# Approximate values from a learned model for real and hypothetical materials (not first-principles results)

## C16H14BrNO4 (P42/m)
ML-r²SCAN+rVV10 results
electron density of states mass: 7.8 m_e

## BaIn2Se2S2 (Cccm), V on In's site, in the growth that favours it most
ML-r²SCAN+rVV10 with HSE06 band edges results
remark: further charges may be stable
formation energy with Fermi level at valence band top (charge 0): 0.92 eV